# Neural-network predictions (not first-principles results)

- amorphous Ge28As25Se19Te28: ML-r2SCAN meta-GGA (remark: a learned potential made the glass) static relative permittivity 17.5
- B0.47Mg0.45Al0.08O1.28 glass: ML-r2SCAN meta-GGA (remark: a learned potential made the glass) static relative permittivity 6.91
- In0.53Al0.47O1.5 glass: ML-r2SCAN meta-GGA (remark: a learned potential made the glass) static relative permittivity 12.5
- amorphous Ge24S13Se63: ML-r2SCAN meta-GGA (remark: a learned potential made the glass) static relative permittivity 7.13
- In0.13Ge0.42Se0.45 glass: ML-r2SCAN meta-GGA (remark: a learned potential made the glass) static relative permittivity 24.7
- Si0.59Mg0.33Zr0.08O1.67 glass: ML-r2SCAN meta-GGA (remark: a learned potential made the glass) static relative permittivity 6.86
- Ti0.52Ge0.48O2 glass: ML-r2SCAN meta-GGA (remark: a learned potential made the glass) static relative permittivity 13.4
- Al0.62Ge0.38O1.69 glass: ML-r2SCAN meta-GGA (remark: a learned potential made the glass) static relative permittivity 8.7
- amorphous Hf38Ga35Y27 oxide: ML-r2SCAN meta-GGA (remark: a learned potential made the glass) static relative permittivity 16.5
- Si0.42La0.31Al0.27O1.71 glass: ML-r2SCAN meta-GGA (remark: a learned potential made the glass) static relative permittivity 11.0
- In0.05Ge0.17As0.36Te0.42 glass: ML-r2SCAN meta-GGA (remark: a learned potential made the glass) static relative permittivity 21.3
- amorphous Ta61N26Si13 oxide: ML-r2SCAN meta-GGA (remark: a learned potential made the glass) static relative permittivity 15.1